Neural-network predictions for real and hypothetical materials (not simulated directly):

| Compound | Method | Remark | Work of separation [J/m^2] |
|---|---|---|---|
| cubic Ir₂P (110) covered by cubic ZnSe (110) | ML-r2SCAN+rVV10 | this method failed a lab check | 1.8 |
| rhombohedral BaTiF₆ (11-20) covered by hexagonal Zr₂InN (0001) | ML-r2SCAN+rVV10 | this method failed a lab check | 1.5 |
| Pm-3m KZnF3(100) on P6/mmm NbB2(0001), fit 3 | ML-r2SCAN+rVV10 | this method failed a lab check | 1.9 |
| rhombohedral Sb₂TeSe₂ (0001) covered by orthorhombic IrSi (011) | ML-r2SCAN+rVV10 | this method failed a lab check | 0.7 |
| hexagonal Ti₂AlC (0001) covered by SiO₂ (001) (P4₁2₁2), fit 2 | ML-r2SCAN+rVV10 | this method failed a lab check | 3.7 |
| hexagonal MoS₂ (0001) covered by cubic Ti₃AlN (110) | ML-r2SCAN+rVV10 | this method failed a lab check | 2.4 |
| hexagonal WC (10-10) covered by tetragonal NbP (103) | ML-r2SCAN+rVV10 | this method failed a lab check | 3.0 |
| orthorhombic Ag₃Sn (001) covered by cubic PrMg (100) | ML-r2SCAN+rVV10 | this method failed a lab check | 2.2 |
| P6/mmm HfB2(0001) on Fm-3m ScAs(100) | ML-r2SCAN+rVV10 | this method failed a lab check | 2.9 |
| orthorhombic YScO₃ (100) covered by hexagonal Ti₂AlC (0001), fit 2 | ML-r2SCAN+rVV10 | this method failed a lab check | 2.5 |
| Cmcm YGe(010) on R-3c LaAlO3(10-14), fit 2 | ML-r2SCAN+rVV10 | this method failed a lab check | 1.4 |
| P63/mmc MoTe2(0001) on P63/mmc Ta2GaC(0001) | ML-r2SCAN+rVV10 | this method failed a lab check | 1.8 |